Neural-network predictions for real and hypothetical materials (not first-principles results):

1. Ca3Zn9Ga14Ge6 in #12: ML-DFT-r2SCAN formation energy -0.1 eV/atom
2. Ca2Cr5Fe5O18 in #1, temp. 300 K: ML-DFT-r2SCAN isotopically pure lattice thermal conductivity 5 W/(m K)
3. Ti4Co4C3 in #166: ML-DFT-r2SCAN predicted band gap 0.0 eV
4. Li6Zn3(LaO3)4 in #2: ML-DFT-r2SCAN hole mass 2.2 m_e
5. amorphous Hf69Co24Li7 oxide: ML-DFT-r2SCAN (remark: a learned potential made the glass) static dielectric constant 18
6. amorphous zirconium aluminum oxide (Al/(Zr+Al) = 0.36): ML-r2SCAN+rVV10 (remark: a learned potential made the glass) Young's modulus 145 GPa
7. amorphous aluminum titanium indium oxide (Ti/(Al+Ti+In) = 0.29, In/(Al+Ti+In) = 0.24): ML-r2SCAN+rVV10 (remark: a learned potential made the glass) density 4.4 g/cm³
8. a-Te-Ge-Se (36 at.% Ge and 7 at.% Se, balance Te): ML-r2SCAN+rVV10 (remark: a learned potential made the glass) density 5.3 g/cm³
9. Na2MnIrO4 in P2/m: ML-DFT-r2SCAN formation energy -1.6 eV/atom
10. monolayer Sb2Te3 on an IrTe2 electrode: ML-r2SCAN+rVV10 with HSE06 band edges (remark: this method failed a lab check) electron barrier 0.2 eV
11. Be2BiRuO6 in #12: ML-DFT-r2SCAN predicted band gap 0.7 eV
12. LiYF4(101)–Ru(0001) interface: ML-r2SCAN+rVV10 with HSE06 band edges electron barrier 4.3 eV
13. KLiS in P4/nmm, Li migration by the vacancy mechanism, charge: 1, path: the easiest: ML-r2SCAN+rVV10 on a learned potential's paths migration barrier 0.7 eV
14. Sn0.125Si0.875/Ge0.875Si0.125 heterostructure grown on Si0.21875Ge0.78125(001): ML-HSE06+SOC (remark: this method failed a lab check) hole barrier from the first layer into the second -0.4 eV
15. Ti5AlB8 in #194, (11-20) surface plane: ML-DFT-r2SCAN work function 4.1 eV
16. Ru2B3 in #194, (11-22) surface plane: ML-DFT-r2SCAN surface energy 2.9 J/m2
17. cubic NiAl(110)/trigonal TiSe2(0001) junction: ML-r2SCAN+rVV10 (remark: this method failed a lab check) work of separation 0.8 J/m²
18. monolayer phosphorene on a Co(10-10) electrode: ML-r2SCAN+rVV10 with HSE06 band edges (remark: this method failed a lab check) electron barrier 0.6 eV
19. Ca2La3Sn7Sb8 in #76: ML-r2SCAN+rVV10 formation energy -0.7 eV/atom
20. Mn3V2O8 in #36: ML-r2SCAN+U and HSE06 electronic permittivity 4.5
21. CsRbHf6O13 in #8: ML-DFT-r2SCAN shear modulus 48 GPa
22. Ca2GeSn2O8 in #12: ML-DFT-HSE06 electronic permittivity 3.3
23. cubic GaAs(111)A with an orthorhombic FeSe2(010) overlayer, fit 4: ML-r2SCAN+rVV10 with HSE06 band edges valence offset (film less substrate) -0.1 eV
24. hexagonal Mg(10-11)/orthorhombic Zn2SnO4(101) [spinel (111)] junction: ML-r2SCAN+rVV10 (remark: this method failed a lab check) work of separation 2.3 J/m²
25. Rh2InH2 in #139: ML-DFT-r2SCAN resistivity at 300 K 9 μΩ cm
26. CdNi2O4 in #141, (001) surface plane: ML-DFT-r2SCAN ionization potential 5.1 eV
27. Ca8Ni15O20(PO6)(O2)7 in Pm: ML-r2SCAN+U bulk modulus 96 GPa
28. BN in #216, H interstitial defect: ML-DFT-HSE06 (remark: further charges may be stable) transition level above valence band (0/-1) 4.2 eV
29. amorphous Te37Sb18Si11Se34: ML-r2SCAN+rVV10 (remark: a learned potential made the glass) Young's modulus 16 GPa
30. monolayer ZrSe3 on a CoSi2(110) electrode: ML-r2SCAN+rVV10 with HSE06 band edges (remark: this method failed a lab check) electron barrier 0.3 eV
31. Mg7Co in #71, neutral Co vacancy defect, μ_Co at the Co-rich limit: ML-DFT-r2SCAN formation energy 0.4 eV
32. Ni2Rh2O5 in #62, (201) surface plane, from the bulk band edges: ML-DFT-HSE06 ionization potential 5.8 eV